Estimates from a network trained on simulations for possibly hypothetical materials (not simulated directly).

Calculations on a TaSi3 gate electrode on Al2O3 with ML-r²SCAN (remark: a learned potential made the glass) yield a W_sep (unrelaxed) of 1.32 J/m².
With ML-r2SCAN+rVV10, we obtain for Sc(0001) on a Ti-terminated Ti2AlC(0001) substrate (remark: this method failed a lab check) a work of interfacial separation per unit area of 3.45 J/m².
With ML-HSE, we obtain for the (10-17) surface of Zn3BN3 in R3c (from the bulk band edges) an ionisation energy of 5.18 eV.
With ML-r²SCAN, we obtain for the (101) surface of TiPd2Rh in I4/mmm an E_vac − EF of 4.40 eV.
Calculations on CaHo2S4 in Pnma with ML-r²SCAN (remark: 4f levels left out) yield a predicted energy band gap of 1.97 eV.
Calculations on La8GaB7O24 in R-3 with ML-HSE (remark: without LO-TO splitting) yield an ω_max(Γ) of 1283 cm⁻¹.
Calculations on Ba(110) on an anatase-type TiO2(001) substrate with ML-r2SCAN+rVV10 (remark: this method failed a lab check) yield a work of interfacial separation per unit area of 1.94 J/m².
With ML-r2SCAN+U+rVV10 and HSE06, we obtain for NiFe2Cl6 in P2_1 a static εr of 5.61.